Rough figures, taken from calculations and perturbed at random

Task: estimate the approximate hybrid DFT (HSE06) result for a nitrogen substitutional on oxygen complexed with an oxygen monovacancy (N(O)–V(O)) in cuprite (Cu2O).
Answer: trap level E_t − E_v (0/-) 0.73 eV

Task: estimate the approximate hybrid DFT (HSE06) result for a magnesium substitutional on hafnium complexed with an oxygen monovacancy (Mg(Hf)–V(O)) in hafnium oxide HfO2 in Pca21.
Answer: trap level E_t − E_v (-/2-) 4.28 eV

Task: estimate the approximate hybrid DFT (HSE06) result for an aluminum substitutional on gallium complexed with a carbon substitutional on oxygen (Al(Ga)–C(O)) in β-Ga2O3.
Answer: trap level E_t − E_v (0/-) 3.96 eV

Q: What does approximate hybrid DFT (HSE06) give for a tin substitutional on silicon complexed with fluorine in an interstitial position (Sn(Si)–F(i)) in alpha-quartz O2Si in P3221 (remark: Sn_Si–F_i(+1) can rearrange into a lower defect; Sn_Si–F_i can rearrange into a lower defect; the host may rearrange around Sn_Si–F_i(+1))?
A: The trap level E_t − E_v (+/0) is 0.94 eV.